Estimated by a model fitted to DFT

## diamond-cubic Ge, nearest-neighbor Te(Ge)–P(Ge) pair
estimated HSE06 hybrid DFT results
Eb for P(Ge)[+] + Te(Ge)[2+] + e⁻ ⇌ (P(Ge)-Te(Ge))[2+] (positive means attraction): -0.26 eV

## zinc-blende GaP (F-43m), nearest-neighbor V(Ga)–Y(Ga) pair
surrogate HSE06 hybrid DFT results
remark: shallow levels aren't counted
(-/2-) defect level above the top of the valence band: 0.87 eV

## 3C-SiC, diffusion of C-site Li via C vacancies, q=+1
estimated r2SCAN meta-GGA results
migration barrier: 4.69 eV

## rhombohedral LaAlO3 (R-3c), Li on Al's site next to interstitial N
surrogate HSE06 hybrid DFT results
Eb for Li(Al)[2-] + N(i)[-] ⇌ (Li(Al)-N(i))[3-] (positive means attraction): -0.15 eV

## monoclinic Ga2O3, nearest-neighbor C(i)–Se(O) pair
estimated HSE06 hybrid DFT results
Eb for Se(O)[2+] + C(i)[2+] ⇌ (Se(O)-C(i))[4+] (positive means attraction): -0.82 eV

## wurtzite ZnO (P63mc), N on O's site next to S on O's site
ML-predicted HSE06 hybrid DFT results
remark: shallow levels aren't counted
(3+/+) defect level below the bottom of the conduction band: 1.99 eV

## hexagonal BN, nearest-neighbor N(B)–Ag(B) pair
ML-estimated HSE06 hybrid DFT results
remark: shallow levels aren't counted
(0/-) defect level above the top of the valence band: 2.42 eV

## wurtzite AlN (P63mc), nearest-neighbor V(Al)–Li(Al) pair
ML-estimated HSE06 hybrid DFT results
Eb for Li(Al)[2-] + V(Al)[3-] ⇌ (Li(Al)-V(Al))[5-] (positive means attraction): -2.38 eV

## CdTe (F-43m), Re migration by the vacancy mechanism, zinc-blende, on Cd's site, paired with a vacancy of Cd, charge -3
ML-predicted HSE06 hybrid DFT results
migration barrier: 1.63 eV

## alpha-quartz SiO2 (P3221), Al on Si's site next to Cd on Si's site
estimated HSE06 hybrid DFT results
Eb for neutral pair from neutral constituents (positive means attraction): 1.25 eV

## zinc-blende InP (F-43m), nearest-neighbor F(i)–Se(P) pair
ML-HSE06 hybrid DFT results
Eb for Se(P)[+] + F(i)[-] ⇌ (Se(P)-F(i))[0] (positive means attraction): 0.43 eV

## garnet Y3Al5O12, C(i) diffusion, q=0
ML-estimated HSE06 hybrid DFT results
migration barrier: 1.48 eV